Crystal	Symmetry	Functional	CBM effective mass [m_0]
Al2Se2S	Pmmm, orthorhombic	ML-r2SCAN+rVV10	0.39
intermetallic HfPtSn	F-43m, cubic	ML-r2SCAN	0.74
serrabrancaite (MnPO4·H2O)	-	ML-r2SCAN+U	4.8
Ga2MgGeN4	Pmn21, orthorhombic	ML-HSE06 with spin-orbit coupling where it matters, over all directions	0.236